Properties predicted by machine learning for materials that may not exist (not calculations).

B16KNa3O6Sn (I4_1/a) by ML-r2SCAN => electron effective mass m* 0.54 m_0
amorphous Si65Hf27Ta8 oxide by ML-r2SCAN+rVV10 (remark: a learned potential made the glass) => E 73 GPa
amorphous Cu67Zn13Zr8Ni12 by ML-r2SCAN (remark: a learned potential made the glass) => density 8.58 g/cm³
BeNaPt2 (Cmcm), (0 1 0) face by ML-r2SCAN+rVV10 => vacuum work function 3.03 eV
Bi5ScSn3 (P3m1), (10-10) face by ML-RPBE => DFT (RPBE) adsorption energy for H* 0.14 eV
a-GeO2-BaO-SnO2 (molar ratio 69:17:14) by ML-r2SCAN (remark: a learned potential made the glass) => static k value 9.3
LaO4Ta (Cmmm), at 300 K by ML-r2SCAN => κ_lat without phonon-isotope scattering 6.5 W/mK
AgIn5S8 (F-43m), F-on-S substitution by ML-HSE06 (remark: further charges may be stable) => (0/+) thermodynamic transition level above the valence band edge 0.90 eV